* Sr2GaTeSe5 (No. 36): ML-r2SCAN+rVV10 intraband plasma frequency 2.26 eV
* a-Co87Zr8B5: ML-r2SCAN (remark: a learned potential made the glass) volumetric mass density 8.53 g/cm3
* CaLa4Co2 (No. 2): ML-r2SCAN orientation-averaged linear expansion coefficient α(300 K) 12.0 ×10⁻⁶ K⁻¹
* RuO2(110)/MoS2 monolayer junction: ML-r2SCAN+rVV10 with HSE06 band edges (remark: this method failed a lab check) n-type Schottky barrier height 1.17 eV
* Ca3P3PbS2O9 (No. 14): ML-r2SCAN+rVV10 (remark: without LO-TO splitting) ω_max(Γ) 1160 cm⁻¹
* LuPt3 (No. 221), neutral Lu vacancy defect (VLu), Lu-rich: ML-r2SCAN E_form 6.08 eV
* non-crystalline Si25Sb26Ge16Sn33: ML-r2SCAN with HSE06's shift (remark: a learned potential made the glass; this method failed a lab check) estimated Tauc gap 0.30 eV
* Cu2MoO4 (No. 70), interstitial H atom (H_i): ML-r2SCAN with HSE06 band edges (remark: further charges may be stable) (+/0) defect level above the top of the valence band 0.97 eV
* non-crystalline As25Se75: ML-r2SCAN+rVV10 (remark: a learned potential made the glass) Young's modulus E 13.3 GPa
* amorphous SiO2/HfO2 stack with an oxide layer whose cations are 50% magnesium and 50% strontium: ML-r2SCAN (remark: a learned potential made the glass; this method failed a lab check; the HfO2 is largely crystalline) ΔV_T -0.820 V
* Pt (Fm-3m), dilute Ir solute: ML-r2SCAN enthalpy of solution from the pure element 0.07 eV
* CsAs2Pr4 (P1), (101) surface: ML-r2SCAN+rVV10 surface formation energy 0.60 J m⁻²